Approximate values from a learned model for materials that may not exist (not calculations).

Calculations on a sulfur vacancy defect in ordered Mg$_{0.25}$Zn$_{0.75}$S (P$\bar{4}$3m, No. 215) with ML-DD-RSH-CAM (remark: further charges may be stable) yield an acceptor ionization energy (0/-1) of 3.88 eV.